Estimated by a model fitted to DFT

tetragonal O$_3$SrTi (space group No. 140), $\mathrm{N_{i}}$–$\mathrm{Li_{i}}$ center; ML-estimated DFT-HSE06 (remark: shallow levels aren't counted); trap depth E$_c$ − E$_t$ (3+/2+) 2.01 eV
monoclinic O$_2$Zr, $\mathrm{Vac_{Zr}}$–$\mathrm{C_{O}}$ center; estimated DFT-HSE06; association energy for $\mathrm{C_{O}}^{6+}$ + $\mathrm{Vac_{Zr}}^{2-}$ → ($\mathrm{C_{O}}$–$\mathrm{Vac_{Zr}}$)$^{4+}$ (positive = bound) 6.32 eV